# Machine-learning estimates for possibly hypothetical materials (not first-principles results)

Calculations on the R-3m RbLaO<sub>2</sub>(10-14)/I-42d CuInS<sub>2</sub>(110) interface with ML-r2SCAN+rVV10 with HSE06 band edges yield a valence offset (film less substrate) of -0.91 eV. Calculations on an amorphous SiO<sub>2</sub>/HfO<sub>2</sub> gate stack with 10.9×10¹⁴ cations/cm² in its YO_x dipole layer with ML-r2SCAN (remark: a learned potential made the glass; this method failed a lab check; the HfO2 is largely crystalline) yield a threshold shift of -0.389 V. With ML-r2SCAN+rVV10 with HSE06 band edges, we obtain for Pt(111) on ThO2(111) (fluorite structure) an electron barrier of 3.35 eV. Calculations on a R-3m RbSmS<sub>2</sub>(0001)/Im-3m W(110) junction with ML-r2SCAN+rVV10 (remark: this method failed a lab check) yield a work of separation of 0.37 J/m². With ML-r2SCAN, we obtain for a cesium dimolybdate(001) slab (space group P-1) a surface energy of 0.15 J/m². Calculations on BaLa2SiO3N2 (space group P4/mbm) with ML-HSE06 yield an electronic permittivity of 4.90. With ML-r2SCAN+rVV10, we obtain for LaCo<sub>2</sub>Ge<sub>2</sub> (space group I4/mmm) a bulk modulus of 104 GPa. Calculations on the Ru(0001)/Al-terminated 211 MAX-type Ta<sub>2</sub>AlC(0001) interface with ML-r2SCAN+rVV10 (remark: this method failed a lab check) yield a work of separation of 4.93 J/m². With ML-r2SCAN, we obtain for Hg<sub>2</sub>CdTe<sub>3</sub> (space group Cc) an electronic permittivity by r2SCAN of 12.3. Calculations on GeTa<sub>2</sub>MoO<sub>7</sub>(AsO<sub>4</sub>)<sub>2</sub> (space group P2/c) with ML-r2SCAN yield a predicted band gap of 3.03 eV. With an ML model of the study of a defect (r2SCAN+rVV10, against HSE06's band edges), we obtain for a substitutional fluorine impurity at the oxygen site (FO) in carbon dioxide-I (remark: further charges may be stable) a defect's formation energy in mid-gap, under the growth that favours it of 2.14 eV. With ML-r2SCAN, we obtain for NaMoGeP<sub>3</sub> (space group P3m1) (remark: without LO-TO splitting) a highest zone-center phonon of 434 cm⁻¹. With ML-r2SCAN with HSE06's shift, we obtain for amorphous AlWIn (atomic ratio Al:W:In = 67:20:13) (remark: a learned potential made the glass; this method failed a lab check) a predicted Tauc gap of 2.29 eV. Calculations on amorphous Co72Mg14Al9Ga5 oxide with ML-r2SCAN (remark: a learned potential made the glass) yield a static dielectric constant of 12.3. Calculations on NdSbSiO<sub>6</sub> (space group P312) with ML-HSE06, on the structure from r2SCAN yield an electronic permittivity in HSE06 of 3.43. With ML-r2SCAN, we obtain for the (001) surface of ZnSNO6 (space group P-1) (from the bulk band edges) an ionization energy of 8.52 eV.